Rough figures, taken from calculations and perturbed at random

Within approximate hybrid DFT (HSE06), an interstitial hydrogen atom complexed with an interstitial fluorine atom in baddeleyite-type hafnium oxide (remark: F_i–H_i can rearrange into a lower defect) is found to have a transition level above valence band (0/-2) of 4.69 eV.

Within approximate hybrid DFT (HSE06), the oxygen self-interstitial complexed with a carbon atom occupying an aluminum lattice site in alpha-alumina is found to have a transition level above valence band (+2/+1) of 1.69 eV.